- cubic Sr₃BiN(110) on rhombohedral RhF₃(0001), coincidence cell 3: ML-r2SCAN+rVV10 (remark: this method failed a lab check) interface separation energy 3.58 J/m2